{"formula": "Sr2Li3HfCu3S7", "sg": "C2", "xc": "ML-r2SCAN meta-GGA", "remark": "without LO-TO splitting", "top zone-centre optical mode [cm^-1]": 433}
{"formula": "InSe2", "sg": "P-1", "xc": "ML-HSE06 hybrid DFT", "electronic dielectric constant": 7.58}
{"formula": "Ba2B2As2SeS7", "sg": "Pnma", "xc": "ML-r2SCAN+rVV10", "effective mass (holes) [m_0]": 2.22}
{"formula": "Ti3W2Pt2C4", "sg": "R-3m", "xc": "ML-r2SCAN meta-GGA", "G [GPa]": 130}
{"formula": "h-BN monolayer in contact with dicalcium nitride", "xc": "ML-r2SCAN+rVV10", "W_ad (unrelaxed) [J m⁻²]": 0.42}
{"formula": "AgSe2 (101) surface", "sg": "Pnnm", "xc": "ML-r2SCAN meta-GGA", "work function [eV]": 5.22}
{"formula": "amorphous SiO2/HfO2 with a mixed-oxide dipole layer (50% Gd, 50% Sc, 10.9×10¹⁴ cations/cm²)", "xc": "ML-r2SCAN meta-GGA", "remark": "a learned potential made the glass; this method failed a lab check; the HfO2 is largely crystalline", "Vth change [V]": -0.297}
{"formula": "Sr4IrGe (100) surface", "sg": "C2/c", "xc": "ML-DFT (PBEsol)", "surface energy per unit area [J m⁻²]": 0.49}